A fitted model's guesses for materials that may not exist (not simulated directly):

ML-hybrid DFT (HSE06) run on (110) orthorhombic Bi2 O3 surface (Pccn, no. 56), from the bulk band edges finished: ionization energy = 5.7 eV
ML-r2SCAN+rVV10 run on (0001) rhombohedral Po2 Rb1 Sc1 surface (R3̄m, no. 166), from the bulk band edges finished: ionization energy = 1.7 eV
ML-hybrid DFT (HSE06) run on (100) cubic Ge20 Si3 surface (Pm3̄n, no. 223), from the bulk band edges finished: ionization energy = 5.0 eV
ML-hybrid DFT (HSE06) run on (001) monoclinic Li1 Na1 S3 Th1 surface (P2₁/m, no. 11), from the bulk band edges finished: ionization energy = 5.3 eV
ML-hybrid DFT (HSE06) run on Ca2Ga2Te5 (P21/c), (001) surface, from the bulk band edges finished: ionization energy = 5.4 eV
ML-hybrid DFT (HSE06) run on (112̄0) rhombohedral Cd1 In4 P4 Se1 surface (R3m, no. 160), from the bulk band edges finished: ionization energy = 5.6 eV
ML-DFT (r2SCAN) run on Cs2Cd3S4 (Ibam), (101) surface, from the bulk band edges finished: ionization energy = 5.1 eV
ML-hybrid DFT (HSE06) run on Na6SrCaFe2O8 (C2/c), (110) surface, from the bulk band edges finished: ionization energy = 4.3 eV
ML-DFT (r2SCAN) run on (110) orthorhombic Bi2 O13 V4 surface (Cmc2₁, no. 36), from the bulk band edges finished: ionization energy = 7.8 eV
ML-hybrid DFT (HSE06) run on (001) orthorhombic La3 O7 V1 surface (Cmcm, no. 63), from the bulk band edges finished: ionization energy = 6.2 eV
ML-hybrid DFT (HSE06) run on (101̄1) rhombohedral Bi1 O6 Sc1 Y2 surface (R3̄, no. 148), from the bulk band edges finished: ionization energy = 5.0 eV
ML-hybrid DFT (HSE06) run on (102̄) monoclinic F19 Gd2 Rb3 Sr2 Zn3 surface (P2₁/c, no. 14), from the bulk band edges finished: ionization energy = 8.5 eV
ML-DFT (r2SCAN) run on Al2Se3 (Pna21), (010) surface, from the bulk band edges finished: ionization energy = 6.3 eV
ML-DFT (r2SCAN) run on (001) tetragonal La2 Mo1 O6 surface (I4₁/acd, no. 142), from the bulk band edges finished: ionization energy = 6.5 eV
ML-r2SCAN+U run on GaO(PO4) (Cc), (010) surface, from the bulk band edges finished: ionization energy = 9.2 eV
ML-r2SCAN+rVV10 run on (102) tetragonal Cd2 S1 Te1 surface (I4̄2d, no. 122), from the bulk band edges finished: ionization energy = 5.8 eV
ML-DFT (r2SCAN) run on (011̄5) rhombohedral B4 Ga3 O12 Y1 surface (R32, no. 155), from the bulk band edges finished: ionization energy = 7.6 eV
ML-hybrid DFT (HSE06) run on (100) tetragonal Cu1 F1 Pb1 Se1 surface (P4/nmm, no. 129), from the bulk band edges finished: ionization energy = 4.6 eV
ML-hybrid DFT (HSE06) run on (001) orthorhombic Ca4 Ga1 Sb1 surface (Pnma, no. 62), from the bulk band edges finished: ionization energy = 2.7 eV
ML-hybrid DFT (HSE06) run on (111) orthorhombic Al1 Cu1 La2 O6 surface (Pmna, no. 53), from the bulk band edges finished: ionization energy = 6.9 eV
ML-hybrid DFT (HSE06) run on KPaSb2 (R-3m), (0001) surface, from the bulk band edges finished: ionization energy = 2.2 eV
ML-hybrid DFT (HSE06) run on (101̄4) rhombohedral Hg1 O14 Sr1 Ta3 Tl3 surface (R3̄m, no. 166), from the bulk band edges finished: ionization energy = 7.4 eV
ML-hybrid DFT (HSE06) run on Sb4BeO8 (P-1), (2-10) surface, from the bulk band edges finished: ionization energy = 6.2 eV
ML-r2SCAN+rVV10 run on (101̄) monoclinic Al1 Ca3 S8 Sc1 Si1 surface (P2₁/m, no. 11), from the bulk band edges finished: ionization energy = 5.5 eV